Crystal & Space group & Theory & Optical reflectivity R at 650 nm [%] \\
\hline
La4In3Ag & P4/mmm & ML-r2SCAN & 59 \\
NaNi6In13 & #99 & ML-r2SCAN & 58 \\
MgRu2Sb & #225 & ML-r2SCAN & 41 \\
LaAu4Zn & #216 & ML-r2SCAN & 61 \\